# Predictions of a model fitted to DFT (not first-principles results)

formula; space group; case; theory; remark; result
SrTiO3/Ca0.5Pb0.5Sn0.5Ti0.5O3 on SrTiO3(001); -; -; an ML model of a dielectric-dependent hybrid with spin–orbit coupling; this method failed a lab check; ΔE_v (SrTiO3 relative to Ca0.5Pb0.5Sn0.5Ti0.5O3) -0.94 eV
amorphous Si32Ta28N21B19 oxide; -; -; ML-r2SCAN+rVV10; a learned potential made the glass; modulus of elasticity in tension 65 GPa
crystalline Re3Cr gate electrode on a-Al2O3; -; -; ML-r2SCAN; "a learned potential made the glass; this method failed a lab check"; effective workfunction Φ_eff 4.60 eV
amorphous SnO2-ZnO-Ga2O3 (molar ratio 53.1:42.7:4.2); -; -; ML-r2SCAN; a learned potential made the glass; static dielectric constant 14.4
cubic Sr2N3; No. 220; -; ML-r2SCAN; -; ω_p 1.67 eV
tetragonal Pt8Zn6Te; No. 123; -; ML-r2SCAN; without LO-TO splitting; highest optical phonon frequency at Γ 225 1/cm
triclinic Cs5InTe3; No. 1; (11-1) surface; ML-r2SCAN; -; γ_surf 0.15 J m⁻²
rhombohedral Eu5Cu2; No. 167; -; ML-r2SCAN; -; formation energy from the elements -0.03 eV per atom
1L MoS2 supported on WSi2(110); -; -; ML-r2SCAN+rVV10 with HSE06 band edges; this method failed a lab check; n-type barrier height 0.50 eV
orthorhombic K4Mg3H10; No. 50; -; ML-r2SCAN+rVV10; -; formation energy from the elements -0.35 eV per atom
hexagonal Zr; No. 194; tin dissolved at low concentration; ML-r2SCAN; -; solution energy referenced to the solute's elemental chemical potential -1.29 eV
tetragonal V2W10N13; No. 139; (001) surface; ML-r2SCAN; -; adsorption energy E_ads of H at the r2SCAN level -0.62 eV
LiMg14AlO16; P4/mmm; -; ML-HSE06; -; ε_∞ 2.93
diamond(100) contacted by La3Sn7; -; -; ML-r2SCAN; -; interfacial energy per unit area (γ_int) 4.09 J m⁻²
tetragonal Tl2TcBr5Cl; No. 107; -; ML-r2SCAN+rVV10; -; average electron effective mass 1.56 m0
triclinic BaCo4InO7; No. 1; -; ML-r2SCAN+U; -; hole effective mass m_p* 6.0 m0
amorphous Te14Ga6Se80; -; -; ML-HSE06; a learned potential made the glass; predicted bandgap without tail states 1.73 eV
orthorhombic Y5W2C7; No. 65; (110) surface; ML-r2SCAN; -; γ_surf 1.65 J m⁻²
orthorhombic BaCoOTe; No. 63; V_{O}^{×} defect, in the oxygen-rich limit; ML-r2SCAN; -; formation energy E_f 4.52 eV
rhombohedral KCa2PuO6; No. 146; -; ML-r2SCAN; -; hole effective mass m_p* 10.3 m0
tetragonal Co2VAl; No. 123; -; ML-r2SCAN; -; predicted band-gap energy 0.00 eV
trigonal ScFeNi3As4; No. 156; -; ML-r2SCAN+rVV10; -; predicted band-gap energy 0.00 eV
monoclinic AcBe15NiClO17; No. 15; -; ML-r2SCAN; -; r2SCAN electronic dielectric constant 3.29
monoclinic HfMo2S8; No. 15; -; ML-r2SCAN; -; r2SCAN electronic dielectric constant 7.69
ZrAl3(101) [I4/mmm] grown on Au(111) [Fm-3m]; -; -; ML-r2SCAN+rVV10; this method failed a lab check; W_sep 3.08 J m⁻²
tetragonal Al2GeTe; No. 122; Zr_{Al} defect; an ML model of the study of a defect (r2SCAN, against HSE06's band edges, with one trapped carrier's self-interaction removed); further charges may be stable; formation energy of the defect with the Fermi level at mid-gap, under growth conditions that favour it 2.87 eV
1L ZrS3 supported on Cd(10-10); -; -; ML-r2SCAN+rVV10; -; unrelaxed W_sep 0.40 J m⁻²
tetragonal TcAsSi; No. 107; -; ML-PBEsol; -; formation energy from the elements -0.39 eV per atom
Pd; -; sulfur dissolved at low concentration; ML-r2SCAN; -; solution energy referenced to the solute's elemental chemical potential 0.29 eV
rhombohedral ordered Mg0.25Zn0.75S; No. 148; -; ML-r2SCAN+rVV10; without LO-TO splitting; highest optical phonon frequency at Γ 381 1/cm
LuTaO4(010) [P2/c] contacted by ErMg(100) [Pm-3m]; -; -; ML-r2SCAN+rVV10 with HSE06 band edges; "this method failed a lab check; 4f levels left out"; n-type barrier height 0.86 eV
cubic Ho2MgTe4; No. 227; -; ML-r2SCAN and r2SCAN+rVV10; -; static dielectric constant κ 12.8